Estimates from a network trained on simulations for possibly hypothetical materials (not calculations).

Q: What does ML-r²SCAN+rVV10 give for a Sr3BiN (110) (Pm-3m)/HoTl (100) (Pm-3m) stack (remark: this method failed a lab check)?
A: The interface separation energy is 1.3 J m⁻².

Task: estimate the ML-HSE06 + SOC result for the ZnxCd1−xSe (x = 0.4375)/Al0.25Ga0.75As0.25Sb0.75 heterojunction on AlAs0.875Sb0.125(001) (remark: this method failed a lab check).
Answer: Ev(Zn0.4375Cd0.5625Se) - Ev(Al0.25Ga0.75As0.25Sb0.75) -1.5 eV

Q: What does ML-r²SCAN with HSE06 band edges give for Pm on Mg's site in MgCN2 (R-3m) (remark: further charges may be stable; 4f levels left out)?
A: The (+1/0) donor level above the valence band is 3.8 eV.

Task: estimate the ML-r²SCAN result for the Sb3Ti/a-ZrO2 interface (remark: a learned potential made the glass).
Answer: rigid work of separation 0.9 J m⁻²